Rough figures, taken from calculations and perturbed at random

wurtzite AlN, Li atom at an interstitial site carrying total charge +1
functional: approximate r2SCAN
migration barrier (along [0 0 1]): 1.11 eV

alpha-quartz SiO2 (space group P3221), Mg_Si-H_i complex
functional: approximate HSE06
position of the 0/-1 level above the VBM: 2.11 eV

Si (space group Fd-3m), migration of interstitial Ni, diamond-cubic, charge 0
functional: approximate r2SCAN
migration energy (in all three dimensions): 0.31 eV

fcc Ir, interstitial He
functional: approximate r2SCAN
migration energy (in all three dimensions): 0 eV

monoclinic ZrO2, N at an O site beside Ca on the Zr site
functional: approximate HSE06
Fermi-level-dependent binding energy at the conduction band's bottom: -0.53 eV

wurtzite GaN, Si_Ga substitutional defect with S substituting for N as its nearest neighbour
functional: approximate HSE06
binding energy in the neutral charge state: -0.21 eV

orthorhombic Si2N2O, P_Si-H_i pair
functional: approximate HSE06
stabilization energy of the pair in P_Si(-1) + H_i(-1) → P_Si–H_i(-2): 0.35 eV

β-Si3N4 (space group P63/m), complex of carbon at a nitrogen site and magnesium in place of one silicon atom
functional: approximate HSE06
remark: C_N–Mg_Si can rearrange into a lower defect
neutral complex dissociation energy: 1.41 eV

c-BN, O-on-N substitution and a single Si atom replacing B on neighbouring sites
functional: approximate HSE06
Fermi-level-dependent binding energy at mid-gap: -1.19 eV

bixbyite Sc2O3, Al on Sc's site next to Mg on Sc's site
functional: approximate HSE06
binding energy of the neutral pair: 0.3 eV

monoclinic HfO2, single Ca atom replacing Hf adjacent to Mg on the Hf sublattice
functional: approximate HSE06
remark: Ca_Hf–Mg_Hf(-4) may not be converged
binding energy at E_F = mid-gap: -0.55 eV

Cu2O (space group Pn-3m), Cl on O's site next to interstitial H
functional: approximate HSE06
ε(0/-1) referenced to the valence band edge: 1.99 eV

A-type La2O3, Ge substituting for La with the Hf_La substitutional defect as its nearest neighbour
functional: approximate HSE06
remark: the host may rearrange around Ge_La–Hf_La(-2)
binding energy for Ge_La(-3) + Hf_La(+1) → Ge_La–Hf_La(-2): 1.15 eV

zinc-blende ZnTe, Al at a site normally held by Zn adjacent to N occupying one Te site
functional: approximate HSE06
binding energy of the 0 complex: 1.27 eV

4H-SiC (space group P63mc), Si substituting for C paired with an interstitial H atom at nearest-neighbour distance
functional: approximate HSE06
complex binding energy with E_F at mid-gap: 0.26 eV

zinc-blende BAs, Si on As's site next to interstitial H
functional: approximate HSE06
binding energy associated with Si_As(-1) + H_i(-1) → Si_As–H_i(-2): -0.24 eV

InGaAs2, Hf interstitial [+2], ordered zinc-blende
functional: approximate r2SCAN
hopping barrier for long-range diffusion (within the (0 0 1) plane): 1.25 eV

hafnon, HfSiO4, complex of fluorine on the oxygen site and lanthanum at a hafnium site
functional: approximate HSE06
binding energy in the neutral charge state: 6.59 eV

alpha-Al2O3, nearest-neighbor pair of a H interstitial and C substituting for O
functional: approximate HSE06
remark: C_O–H_i(+5) may not be converged; the host may rearrange around C_O–H_i(+5)
+5/+3 thermodynamic level below the CBM: 6.99 eV

bixbyite In2O3, Ga_In-Ti_In complex
functional: approximate HSE06
binding energy of the neutral pair: -0.25 eV

SnO (space group P4/nmm), Pd migration by the interstitial mechanism, tetragonal, charge 0
functional: approximate r2SCAN
migration barrier (within the (0 0 1) plane): 0.93 eV

C (space group Fd-3m), one Be atom in place of a host C atom directly beside Mg at a site normally held by C
functional: approximate HSE06
binding energy of the neutral pair: 6.3 eV

rhombohedral LaAlO3, nearest-neighbor pair of a vacant O site and F at an O site
functional: approximate HSE06
energy released by the reaction F_O(+1) + v_O(0) → F_O–v_O(+1): 0.08 eV

zinc-blende InP, Au in interstitial configuration, q = +1
functional: approximate HSE06
migration barrier (in all three dimensions): 0.15 eV